Properties predicted by machine learning for known or invented materials.

VSn<sub>2</sub>F<sub>7</sub> [C2/m] was studied in ML-r2SCAN+U+rVV10, where its m<sub>h</sub> equals 7.9 m₀.

V<sub>15</sub>Ga<sub>3</sub>O<sub>14</sub>F<sub>25</sub> [Immm] was studied in ML-r2SCAN+U, where its m<sub>h</sub> equals 10.6 m₀.

Rb<sub>7</sub>NaLi<sub>4</sub>Al<sub>4</sub>P<sub>8</sub> [R32] was studied in ML-r2SCAN+rVV10, where its m<sub>h</sub> equals 2.02 m₀.

Within ML-r2SCAN+rVV10, Cd<sub>3</sub>SnTe<sub>4</sub> [Pmn2<sub>1</sub>] is found to have a m<sub>h</sub> of 0.69 m₀.

Within ML-r2SCAN meta-GGA, RaFe<sub>2</sub>SiS<sub>6</sub> [P1] is found to have a m<sub>h</sub> of 4.3 m₀.

Within ML-r2SCAN+rVV10, K<sub>2</sub>RbCl<sub>3</sub> [P4bm] is found to have a m<sub>h</sub> of 3.8 m₀.

Hf3SnO8 [I-42m] was studied in ML-r2SCAN meta-GGA, where its m<sub>h</sub> equals 2.43 m₀.

Within ML-r2SCAN+rVV10, BaMnSnSe<sub>4</sub> [Fdd2] is found to have a m<sub>h</sub> of 6.0 m₀.

Within ML-r2SCAN+rVV10, RbPrHgSe<sub>3</sub> [Cmcm] is found to have a m<sub>h</sub> of 0.87 m₀.

BiTlV<sub>4</sub>O<sub>9</sub>·2H<sub>2</sub>O [C2/c] was studied in ML-r2SCAN+U, where its m<sub>h</sub> equals 6.2 m₀.

Eu<sub>2</sub>CrVO<sub>6</sub> [P2<sub>1</sub>/c] was studied in ML-r2SCAN+U, where its m<sub>h</sub> equals 9.5 m₀.

Within ML-r2SCAN+rVV10, SrBiSe<sub>2</sub> [P1] is found to have a m<sub>h</sub> of 0.66 m₀.

BaLaCuO4 [P42/mcm] was studied in ML-r2SCAN meta-GGA, where its m<sub>h</sub> equals 0.66 m₀.

InBF<sub>4</sub> [P2<sub>1</sub>/c] was studied in ML-r2SCAN meta-GGA, where its m<sub>h</sub> equals 4.1 m₀.

Rb<sub>2</sub>BeH<sub>4</sub> [Pnma] was studied in ML-r2SCAN meta-GGA, where its m<sub>h</sub> equals 3.7 m₀.

CsPbVSe<sub>4</sub> [Pnma] was studied in ML-r2SCAN+rVV10, where its m<sub>h</sub> equals 1.37 m₀.